Neural-network predictions for possibly hypothetical materials (not first-principles results).

compound	space group	case	method	remark	result
CoGaSe₂	No. 122	(1 1 0) surface, from the bulk band edges	ML-DFT-HSE06	-	ionization energy 5.94 eV
PdPtIn₂	No. 225	(1 1 1) surface	ML-r²SCAN+rVV10	-	work function 4.52 eV
amorphous Hf80W20 oxide	-	-	ML-DFT-r2SCAN	a learned potential made the glass	static dielectric constant 16.7
Ge₃Se₄S₂	No. 156	-	ML-r²SCAN+rVV10	without LO-TO splitting	top optical phonon 371 cm-1
LiSn₂Se₃	No. 71	(1 0 1) surface	ML-r²SCAN+rVV10	-	surface energy 0.38 J/m2
MgSe/In₀.₈₁₂₅Ga₀.₁₈₇₅As₀.₇₅P₀.₂₅ heterojunction on InP₀.₉₃₇₅Sb₀.₀₆₂₅(001)	-	-	ML-HSE06+SOC	this method failed a lab check	electron barrier from the first layer into the second -1.12 eV
GaLa(YO3)2	Pmmm	-	ML-DFT-r2SCAN	without LO-TO splitting	top optical phonon 694 cm-1
AlPO₄	No. 13	interstitial sulfur atom	an ML model of the study of a defect (r²SCAN, against HSE06's band edges, with one trapped carrier's self-interaction removed)	further charges may be stable	defect's formation energy in mid-gap, under the growth that favours it 4.07 eV